Properties predicted by machine learning for possibly hypothetical materials (not simulated directly):

## Cs4MgBi2 (space group Pbca), (011) surface
ML-r2SCAN+rVV10 results
E_vac − E_VBM: 2.11 eV

## RbAgTa2O6 (space group C2/m), (110) surface
ML-r²SCAN results
E_vac − E_VBM: 5.44 eV

## Zn5Te4Se (space group P3m1), (0001) surface
ML-r2SCAN+rVV10 results
E_vac − E_VBM: 5.43 eV

## K2As3O8 (space group C2/m, No. 12), (100) surface plane
ML-r²SCAN results
E_vac − E_VBM: 3.04 eV

## Ni2TeO5 (space group Cmcm, No. 63), (110) surface plane
ML-r²SCAN results
E_vac − E_VBM: 6.28 eV

## LaYMo2N6 (space group Pbcn, No. 60), (110) surface plane
ML-r²SCAN results
E_vac − E_VBM: 5.32 eV

## KGdAc2O4I2 (space group P4/mmm, No. 123), (111) surface plane
ML-r2SCAN+rVV10 results
E_vac − E_VBM: 4.53 eV

## InB3O6 (space group P6_3mc, No. 186), (10-10) surface plane
ML-r2SCAN+rVV10 results
E_vac − E_VBM: 7.65 eV

## Ga2Mo3O12 (space group R-3c, No. 167), (0001) surface plane
ML-r2SCAN+U+rVV10 results
E_vac − E_VBM: 8.76 eV

## Mg2ScPaN4 (space group P2/m), (10-3) surface
ML-r²SCAN results
E_vac − E_VBM: 3.81 eV

## AgVO2(RuO4)·H2O (space group P2_1/c, No. 14), (10-1) surface plane
ML-r²SCAN results
E_vac − E_VBM: 6.25 eV

## CsAg2VS4 (space group I-42m), (101) surface
ML-r²SCAN results
E_vac − E_VBM: 4.47 eV